Approximate values: calculated results with some random noise added.

The approximate r2SCAN+rVV10 number for the unrelaxed work of separation W_sep of PdSe₂ monolayer/ZrSiS is 0.49 J/m^2.
If approximate r2SCAN+rVV10 is used for InSe monolayer/1T-TaSe₂, the resulting unrelaxed work of separation W_sep is about 0.7 J/m^2.
Within the approximate r2SCAN+rVV10 approximation, the unrelaxed work of separation W_sep for MoSe₂ monolayer/Ti(0001) takes the value 1.8 J/m^2.
Going by approximate r2SCAN, the unrelaxed work of separation for the amorphous ZrO₂/crystalline TaWC₂ interface, with 7 O/nm² at the interface (remark: a learned potential made the glass) should be about 2.3 J/m^2.
Q: What is the approximate r2SCAN+rVV10 unrelaxed work of separation W_sep for MoSSe monolayer (Se side down)/graphite? A: about 0.3 J/m^2.
The value we adopt for the approximate r2SCAN unrelaxed work of separation of the amorphous HfSiO₄/largely disordered MgPt interface (remark: a learned potential made the glass) is 2.34 J/m^2.
Going by approximate r2SCAN, the unrelaxed work of separation for the amorphous ZrO₂/crystalline Hf₃Ti interface (remark: a learned potential made the glass) should be about 5.0 J/m^2.
For the unrelaxed work of separation for the amorphous SiO₂/NbNi interface (remark: a learned potential made the glass), the approximate r2SCAN value is about 1.49 J/m^2.
According to approximate r2SCAN, the unrelaxed work of separation for the amorphous Al₂O₃/crystalline HfTaN₂ interface, with 7 O/nm² at the interface (remark: a learned potential made the glass) equals about 4.8 J/m^2.
